ML-r2SCAN gives monoclinic SrLaMg6TiZn in P2_1/m an ε_2^inter(1.25 eV) of 36.1.
ML-r2SCAN gives tetragonal AlAgCuZn in I-4m2 an elastic stiffness constant C66 of 59.5 GPa.
ML-r2SCAN predicts that cubic Si3P4 in P-43m (300 K) has a 90% thermal conductivity accumulation frequency of 207 cm^-1.
ML-r2SCAN gives orthorhombic CaMg4 in Immm a total DOS at the Fermi energy of 0.471 per eV per atom.
ML-r²SCAN+rVV10 predicts that Rb2SrPb2S4 in C2/m has a bandgap calculated with spin–orbit coupling (SOC) of 1.36 eV.
ML-r²SCAN+U predicts that orthorhombic Ca4MnZrO8 in Cmmm has a magnetization of 0.005 T.
ML-r2SCAN gives orthorhombic ScPtFe2 in Cmcm an elastic stiffness constant C12 of 108 GPa.
ML-r2SCAN gives cubic NdPd3S4 in Pm-3n a mean sound velocity v_m of 2.58 km s⁻¹.